Surrogate-model predictions (not first-principles results)

Q: What does ML-r2SCAN+rVV10 with HSE06 band edges give for a film of rhombohedral RbHoS2(10-14) on rhombohedral NaInSe2(11-20) (remark: 4f levels left out)?
A: The valence offset (film less substrate) is -0.01 eV.